Machine-learning estimates (not first-principles results).

Y3Rh2In4 (space group P-6)
functional: ML-r²SCAN
elastic constant C44: 58.7 GPa

Sc6SnSe2S3 (space group Pnnm)
functional: ML-r²SCAN
elastic constant C44: 63.3 GPa

PdCd2Ga (space group Pccm)
functional: ML-r²SCAN
elastic constant C44: 34.1 GPa

Ba2InAlO6 (space group P4_2/mnm)
functional: ML-r²SCAN+U
elastic constant C44: 60.4 GPa